A fitted model's guesses for possibly hypothetical materials (not simulated directly):

ML-r²SCAN run on amorphous Sb64Sr36 oxide (remark: a learned potential made the glass) finished: formation energy = -2.3 eV/atom
ML-r²SCAN run on glassy Ta2O5/Y2O3-doped SiO2 (20.4 mol% Ta2O5 and 3.1 mol% Y2O3) (remark: a learned potential made the glass) finished: formation energy = -3.0 eV/atom
ML-r²SCAN run on amorphous Ge71Sr29 oxide (remark: a learned potential made the glass) finished: formation energy = -2.4 eV/atom
ML-r²SCAN run on glassy Mg0.55Te0.45OxNy (N/(N+O) = 0.16) (remark: a learned potential made the glass) finished: formation energy = -1.9 eV/atom
ML-r²SCAN run on amorphous Sb48Ti26Y26 oxide (remark: a learned potential made the glass) finished: formation energy = -2.6 eV/atom
ML-r2SCAN+D3 run on glassy Se84Te16 (remark: a learned potential made the glass) finished: formation energy = 0.1 eV/atom
ML-r²SCAN run on amorphous Si56Pt44 oxynitride with 15% N (remark: a learned potential made the glass) finished: formation energy = -2.2 eV/atom
ML-r2SCAN+D3 run on glassy As22Ge9Se29Te40 (remark: a learned potential made the glass) finished: formation energy = 0.0 eV/atom